# Properties predicted by machine learning for materials that may not exist (not simulated directly)

Formula & Space group & System & Method & Ionisation energy [eV] \\
\hline
Mg3Cd4S7 & P63 & (11-20) surface & ML-DFT-r2SCAN & 6.51 \\
C$_{10}$H$_{12}$ClN$_3$O & P$\bar{1}$ & (001) face & ML-r2SCAN+rVV10 & 5.56 \\
TlAg$_8$Cu$_8$Al$_{15}$S$_{32}$ & P$\bar{4}$ & (210) face & ML-DFT-r2SCAN & 5.40 \\
La$_2$PbO$_4$ & Cc & (010) face & ML-DFT-r2SCAN & 4.43 \\
CuCdAlS$_3$ & C222 & (100) face & ML-DFT-r2SCAN & 5.33 \\
Ca2BeSb2 & I-42d & (100) surface & ML-DFT-r2SCAN & 3.93 \\
germanium telluride & Pmn2$_1$ & (010) face & ML-r2SCAN+rVV10 & 4.51 \\
Mg$_2$TeSe & R3m & (10$\bar{1}$4) face & ML-r2SCAN+rVV10 & 5.80 \\
Ca$_3$In$_2$As$_4$ & Pnnm & (110) face & ML-r2SCAN+rVV10 & 4.05 \\
sodium cobalt oxide & P6$_3$/mmc & (10$\bar{1}$1) face & ML-DFT-r2SCAN & 3.31 \\
MnGe$_2$S$_4$ & P2$_1$/m & (10$\bar{3}$) face & ML-r2SCAN+rVV10 & 5.32 \\
CeS$_2$Br$_2$ & C2/m & (001) face & ML-r2SCAN+rVV10 & 6.39 \\